# Neural-network predictions

- iron aluminum silicide (Fe5Al4Si) [P4/mmm, No. 123]: ML-r²SCAN (remark: without LO-TO splitting) highest-frequency Γ mode without LO–TO splitting 420 cm^-1
- Ti-Ir-Au compound Ti2Ir2Au [P4/mbm, No. 127]: ML-r²SCAN (remark: without LO-TO splitting) highest-frequency Γ mode without LO–TO splitting 278 cm^-1
- Cr2GeSeO8 [Ama2, No. 40]: ML-r2SCAN+U (remark: without LO-TO splitting) highest-frequency Γ mode without LO–TO splitting 860 cm^-1
- calcium scandium protactinium sulfide (Ca2ScPaS6) [P2_1/c, No. 14]: ML-r²SCAN (remark: without LO-TO splitting) highest-frequency Γ mode without LO–TO splitting 378 cm^-1
- AlSi23C23N [P3m1, No. 156]: ML-r²SCAN (remark: without LO-TO splitting) highest-frequency Γ mode without LO–TO splitting 957 cm^-1
- ZrFeIrGa [F-43m]: ML-r²SCAN (remark: without LO-TO splitting) highest-frequency Γ mode without LO–TO splitting 229 cm^-1
- magnesium scandium tantalum oxide (Mg2ScTaO6) [R3, No. 146]: ML-r²SCAN (remark: without LO-TO splitting) highest-frequency Γ mode without LO–TO splitting 786 cm^-1
- scandium tantalum oxide (ScTaO4) [Pnc2, No. 30]: ML-r²SCAN (remark: without LO-TO splitting) highest-frequency Γ mode without LO–TO splitting 838 cm^-1